About these data: all values are estimated by a machine-learned model of the named method and are neither calculated nor measured. Some random noise has been added.

In this work, the interface segregation energy (referenced to the dopant inside the semiconductor, negative if the best interface site attracts it) for the Ru interstitial at the interface of Eu on Si(001) (remark: an idealized interface) at the ML-estimated r2SCAN level is about -5.2 eV.
Estimated segregation energy (minimum dopant energy over interface sites minus its energy within the semiconductor) for an extra S atom between lattice sites in the interfacial region of Ga/Ge(001) (remark: an idealized interface) (ML-estimated r2SCAN): -2.8 eV.
The ML-estimated r2SCAN prediction for the interface segregation energy of substitutional S on the Si site in the interfacial region of Na (bcc)/Si(001) (remark: an idealized interface) is -2.9 eV.
In the ML-estimated r2SCAN description of substitutional As on the Ge site in the interfacial region of PdGe/Ge(111) (remark: an idealized interface), the segregation energy (best interface site versus semiconductor bulk, negative values favour pile-up) is about -0.7 eV.
We consider NbPd3 (relaxed from COD 1538101) on Ge(001) with the Pt interstitial at the interface (remark: an idealized interface), for which the ML-estimated r2SCAN segregation energy (final minus initial energy as the dopant leaves the semiconductor interior for the best interface site) is -1.7 eV.
Entry for the K (bcc)/Si(001) interface with one Ga atom in place of a host Si atom (remark: an idealized interface): ML-estimated r2SCAN dopant segregation energy (positive if the dopant prefers the semiconductor interior to every interface site) = about -0.7 eV.
Density functional theory with ML-estimated r2SCAN puts the segregation energy per atom (most stable interface position minus a position inside the semiconductor) for the Zr_i defect at the junction of Ca5Ge3 (relaxed from COD 1525750) and Si(001) (remark: an idealized interface) at about -0.9 eV.
The ML-estimated r2SCAN functional places the dopant segregation energy (best interface site relative to the semiconductor interior, negative if the interface is preferred) for the Rh2Ge/Ge(111) heterointerface hosting the Cr interstitial (remark: an idealized interface) at about -2.8 eV.
The value we adopt for the ML-estimated r2SCAN segregation energy per dopant atom of the W/Ge(001) interface with an extra Cl atom between lattice sites (remark: an idealized interface) is about -3.5 eV.
